Machine-learning estimates, not calculations

Task: estimate the surrogate HSE06 result for hafnium replacing a gallium atom paired with a nickel atom at an interstitial site in monoclinic Ga2O3.
Answer: binding energy of the pair in charge state +2 -0.53 eV

Q: What does ML-predicted HSE06 give for an extra, interstitial copper atom paired with an extra, interstitial sodium atom in HfZrO4 in Pc (an ordered alloy)?
A: The defect-pair binding energy for Cu_i(-1) + Na_i(+1) → Cu_i–Na_i(0) is 0.52 eV.

Q: What does surrogate r²SCAN give for vacancy-assisted diffusion of substitutional vanadium on carbon sites in silicon carbide (SiC) in P63mc, hexagonal (4H, q = +1)?
A: The migration barrier is 5.29 eV.

Q: What does ML-estimated DFT-HSE06 give for interstitial H next to interstitial vanadium in baddeleyite-type HfO2?
A: The binding energy (positive = bound) for (H_i-vanadium_i) (q = +3) from H_i (q = +1) + vanadium_i (q = +2) is -0.34 eV.

Q: What does ML-predicted HSE06 give for interstitial Cl as a nearest neighbour of Sb substituting for Al in θ-Al2O3 in C2/m?
A: The binding energy (positive if they attract) (between neutral defects) is 1 eV.

Q: What does ML-predicted HSE06 give for Se at a N site next to an Y_Si substitution in sinoite (Si2N2O) (remark: shallow levels aren't counted)?
A: The ε(+2/+1) above the valence band maximum is 0.15 eV.

Q: What does ML-estimated r2SCAN give for Be_Zr + V_Zr complex carrying total charge -6 in ZrO2 in P42/nmc (tetragonal)?
A: The hopping barrier for long-range diffusion is 2.08 eV.

Task: estimate the estimated HSE06 result for magnesium replacing an aluminum atom paired with tin substituting for aluminum in wurtzite AlN.
Answer: pair binding energy for a Fermi level at mid-gap 0.56 eV

Task: estimate the estimated HSE06 result for indium on the silicon site paired with interstitial manganese in diamond cubic Si (remark: shallow levels aren't counted).
Answer: charge transition level (+1/0) below the conduction band minimum 0.3 eV

Q: What does ML-HSE06 give for a complex of a F_O substitution and Na in place of one Zr atom in zircon (ZrSiO4) (remark: shallow levels aren't counted)?
A: The location of ε(+1/0) above the valence band edge is 0.43 eV.

Task: estimate the ML-predicted HSE06 result for Hf substituting for Al next to a single K interstitial in rhombohedral LaAlO3.
Answer: binding energy (positive if they attract) (Hf_Al(+1) + K_i(+1) → Hf_Al–K_i(+2)) -0.04 eV

Q: What does ML-HSE06 give for an extra, interstitial fluorine atom beside tungsten on the hafnium site in zircon-type HfSiO4 (remark: shallow levels aren't counted)?
A: The +2/+1 transition level relative to the CBM (downward) is 6.92 eV.

Task: estimate the estimated HSE06 result for a nearest-neighbor pair of an extra, interstitial N atom and a Li_i interstitial in sphalerite-type CdTe.
Answer: pair binding energy at total charge +1 0.33 eV

Task: estimate the ML-estimated HSE06 result for Sc at a site normally held by Ce with one Co atom in an interstitial position as its nearest neighbour in fluorite CeO2 (remark: shallow levels aren't counted).
Answer: thermodynamic charge transition level (+3/+2) from the valence band 0.73 eV

Task: estimate the ML-estimated HSE06 result for F on O's site next to Sr on Si's site in α-quartz SiO2.
Answer: pair binding energy for a Fermi level at the valence band's top 1.05 eV

Q: What does ML-predicted r2SCAN give for interstitial Zr diffusion in AlAs in F-43m (zinc-blende, charge +4)?
A: The migration barrier is 2.08 eV.

Q: What does surrogate HSE06 give for a complex of P on the Zn site and interstitial Fe in cubic ZnS?
A: The complex binding energy for total charge 0 is 1.24 eV.

Task: estimate the ML-predicted HSE06 result for La substituting for Mg with a single N atom replacing O as its nearest neighbour in MgO in Fm-3m.
Answer: binding energy for La_Mg(+1) + N_O(+1) → La_Mg–N_O(+2) -0.33 eV

Q: What does estimated HSE06 give for interstitially diffusing Mn in the +3 charge state in GaN (wurtzite)?
A: The migration enthalpy is 1.38 eV.

Task: estimate the estimated HSE06 result for Be at a site normally held by Ga immediately neighbouring the Li_Ga substitutional defect in CuAu-I ordered InGaAs2 in P-4m2 (an ordered alloy).
Answer: binding energy for all-neutral constituents 0.19 eV

Task: estimate the surrogate HSE06 result for Ni on Sn's site next to interstitial Cl in rutile SnO2 in P42/mnm.
Answer: binding energy (positive if they attract) (Ni_Sn(0) + Cl_i(+2) → Ni_Sn–Cl_i(+2)) 0.97 eV

Q: What does ML-predicted HSE06 give for the Na_Cu-H_i complex in cuprite (Cu2O)?
A: The complex binding energy for total charge -1 is 0.24 eV.

Task: estimate the ML-estimated HSE06 result for B at a site normally held by Ge next to one F atom in an interstitial position in diamond-cubic Ge in Fd-3m.
Answer: binding energy (attraction positive) for B_Ge(-1) + F_i(-1) → B_Ge–F_i(-2) -0.2 eV

Task: estimate the ML-predicted HSE06 result for the nearest-neighbour configuration of a single K interstitial and an interstitial Li atom in bulk hexagonal BN.
Answer: binding energy evaluated at the valence band's top -0.75 eV